Estimates, from a fitted model

Table. ML-estimated bulk modulus [GPa].
BaPdN2 80
H2Mn4O13 25
SbS2 29
TiHf3O8 180
PtBi3F 69
NiVCo 200
As2Rh3 180
Ag3SmSb2 68
Mn1.5Ni0.5Ga 110
niobium monoselenide 140
HfNiF6 27
K9Nd3Ag3B7O21 59
cesium magnesium tribromide 15
AgNbEu0.0003Gd0.0097O3 160
Zn2Ge 71
BTe 38